Q: What does ML-r2SCAN+U+rVV10 give for AgNiF2 in R-3m?
A: The estimated E_gap is 0.00 eV.